Surrogate-model predictions (not first-principles results).

We ran ML-r2SCAN+rVV10 on Ba4RhNBr2 (P2/m) and found that its electron effective mass is 0.77 m_e. We ran ML-r2SCAN meta-GGA on amorphous Si48Ta29Al23 oxide (remark: a learned potential made the glass) and found that its formation energy is -2.95 eV/atom. We ran ML-r2SCAN meta-GGA on an AlTc gate electrode on SiO2 (remark: a learned potential made the glass) and found that its unrelaxed work of separation is 0.83 J/m². We ran ML-r2SCAN+rVV10 on orthorhombic Sr2Ta2O7(010) on top of tetragonal BaHfN2(001), coincidence cell 2 (remark: this method failed a lab check) and found that its work of separation is 0.82 J/m². We ran ML-HSE06 hybrid DFT on TlFe2AgI4Br4 (Pmn21) and found that its estimated band gap is 2.25 eV. We ran ML-r2SCAN+U+rVV10 on Rb3PuBr6 (P21/c) and found that its estimated band gap is 2.07 eV. When Na3Nd2NpTe6 (P-1) is calculated with ML-HSE06 hybrid DFT (remark: 4f levels left out), the estimated band gap is 1.67 eV. We ran ML-HSE06 with spin–orbit coupling on the junction between In0.1875Al0.8125As and Al0.4375Ga0.5625As (substrate: AlAs(001)) (remark: this method failed a lab check) and found that its electron barrier from the first layer into the second is 0.18 eV. We ran ML-r2SCAN meta-GGA on Sr3IrSn3 (C2/m) and found that its resistivity at 300 K is 69 μΩ cm. We ran ML-r2SCAN with HSE06 band edges on Mn on the Y site in O₇S₃Si₂Y₄ (I4₁/amd, No. 141) (remark: further charges may be stable) and found that its transition level above valence band (0/-1) is 1.16 eV. When CrTiGeO6 (100) (P4_2nm) (from the bulk band edges) is calculated with ML-r2SCAN+U, the ionization potential is 7.43 eV. When Rb2TiGePt2 (Ima2) is calculated with ML-HSE06 with spin-orbit coupling where it matters, averaged at 300 K, over all directions, the mean hole mass in HSE06 is 0.67 mₑ. When Ba2AuBi5 (100) (I4mm) is calculated with ML-r2SCAN+rVV10, the work function is 3.63 eV. We ran ML-r2SCAN+rVV10 on V_S (q = 0) in Ag2MgTeS4 (Imma) (sulfur chemical potential at its upper limit) and found that its formation energy is 0.95 eV. When BaPbP (P4/nmm) is calculated with ML-r2SCAN meta-GGA, the plasma frequency is 3.66 eV. We ran ML-r2SCAN+rVV10 on trigonal PtS2(0001) on top of cubic PbSe(111) (remark: this method failed a lab check) and found that its work of separation is 0.29 J/m². When Zn7CoSe8 (F-43m) is calculated with ML-HSE06 hybrid DFT, the electronic permittivity is 6.23. When the Na(110)/MgTiO3(10−14) interface is calculated with ML-r2SCAN+rVV10 (remark: this method failed a lab check), the work of separation is 0.70 J/m². When In0.125Al0.875N/Al0.375Ga0.625N on Al0.5Ga0.5N(0001) is calculated with ML-HSE06 with spin–orbit coupling (remark: this method failed a lab check), the hole barrier from the first layer into the second is -0.18 eV. When C16H12Cl3NS3 (P-1) is calculated with ML-r2SCAN+rVV10, the hole mass is 8.3 m_e. We ran ML-r2SCAN+rVV10 on RuAl(110) on BaO-ended BaSnO3(001) (cubic perovskite structure) (remark: this method failed a lab check) and found that its work of separation is 0.80 J/m². When Nb5Au4 (I4/mmm) is calculated with ML-r2SCAN meta-GGA, the shear modulus is 52 GPa. When orthorhombic HfSi(001) deposited on cubic BaZrO3(110), coincidence cell 3 is calculated with ML-r2SCAN+rVV10 with HSE06 band edges (remark: this method failed a lab check), the electron barrier is 0.57 eV. We ran ML-r2SCANh on Mg4TiN4 (P-1) and found that its electronic permittivity is 5.16.